At the ML-r2SCAN with hybrid band edges level, amorphous Ge0.9Sc0.1O1.42N0.35 on Ge (remark: a learned potential made the glass; this method failed a lab check) shows an electron barrier of 1.21 eV. At the ML-r2SCAN with hybrid band edges level, the MoS2 monolayer/a-Hf0.9Zn0.1O1.63N0.18 interface (remark: a learned potential made the glass; this method failed a lab check) shows an electron barrier of 2.25 eV. According to ML-r2SCAN with hybrid band edges, the 4H-SiC/a-Ta0.9Zr0.1O2.45 interface (remark: a learned potential made the glass; this method failed a lab check) has an electron barrier of 0.34 eV. At the ML-r2SCAN with hybrid band edges level, the Ge/a-PBaO3 interface (remark: a learned potential made the glass; this method failed a lab check) shows an electron barrier of 3.42 eV. According to ML-r2SCAN with hybrid band edges, amorphous Be0.8Y0.2O1.1 on Si (remark: a learned potential made the glass; this method failed a lab check) has an electron barrier of 2.40 eV. At the ML-r2SCAN with hybrid band edges level, the 4H-SiC/a-Ca0.9Si0.1O1.1 interface (remark: a learned potential made the glass; this method failed a lab check) shows an electron barrier of -0.25 eV. According to ML-r2SCAN with hybrid band edges, the MoS2 monolayer/a-Zn0.9B0.1O1.05 interface (remark: a learned potential made the glass; this method failed a lab check) has an electron barrier of 0.76 eV. According to ML-r2SCAN with hybrid band edges, the WS2 monolayer/a-Ga0.9Ta0.1O1.6 interface (remark: a learned potential made the glass; this method failed a lab check) has an electron barrier of 0.01 eV.